Approximate values from a learned model for materials that may not exist (not calculations)

BaNb2O6 (P21/c), neutral O vacancy defect (VO), O-rich conditions by ML-r2SCAN -> formation enthalpy 5.74 eV
Sr3SiI2 (Fddd), neutral Si vacancy defect (VSi), Si-rich conditions by ML-r2SCAN+rVV10 -> formation enthalpy 2.07 eV